Machine-learning estimates, not calculations

{"compound": "orthorhombic Ti6Ge5(010)/tetragonal Ba4Sb2O(001)", "method": "surrogate r²SCAN+rVV10", "remark": "this method failed a lab check: work of separation", "work of separation [J/m²]": 0.9}
{"compound": "R-3m RbLuO2(10-14) on R-3m NaTmS2(0001)", "method": "surrogate r²SCAN+rVV10", "work of separation [J/m²]": 0.8}